the monoclinic Li<sub>2</sub>SiTe<sub>3</sub> (001) surface (space group P2<sub>1</sub>/c, #14) (from the bulk band edges) was studied in ML-HSE06 hybrid DFT, where its IP equals 5.30 eV.
Within ML-DFT (PBEsol), tetragonal Ta<sub>9</sub>Sn<sub>2</sub>Ge<sub>10</sub> (space group P4/mbm, #127) is found to have a resistivity ρ at 300 K of 89 micro-ohm cm.
crystalline HfTiN2 on amorphous HfO2 was studied in ML-r2SCAN meta-GGA (remark: a learned potential made the glass), where its unrelaxed work of adhesion equals 2.40 J m⁻².
Within ML-r2SCAN meta-GGA, an amorphous SiO<sub>2</sub>–HfO<sub>2</sub> dielectric stack incorporating a layer of Cs–Nb–O with cation fractions of 50% Cs and 50% Nb (remark: a learned potential made the glass; this method failed a lab check; the HfO2 is largely crystalline) is found to have a shift in threshold voltage of -1.214 V.
A neutral vacant oxygen site (VO) in orthorhombic Mg<sub>2</sub>CoO<sub>4</sub> (space group Imma, #74) (O-rich) was studied in ML-PBE0, where its formation energy E<sub>f</sub> equals 2.81 eV.
Within ML-r2SCAN meta-GGA, hexagonal Ac<sub>5</sub>Mg<sub>3</sub>N<sub>7</sub> (space group P6<sub>3</sub>/mmc, #194) is found to have a ΔH<sub>f</sub> of -1.10 eV/atom.
Mo<sub>44</sub>La<sub>44</sub>N<sub>12</sub> glass (mass density 2.552 g cm⁻³) was studied in ML-r2SCAN+rVV10 (remark: a learned potential made the glass), where its Young's modulus E equals 68 GPa.
One zinc and one barium atom with their lattice sites swapped in monoclinic BaZn<sub>2</sub> (space group C2/c, #15) (charge: 0) was studied in ML-r2SCAN meta-GGA, where its energy cost of swapping two nearby atoms equals 2.24 eV.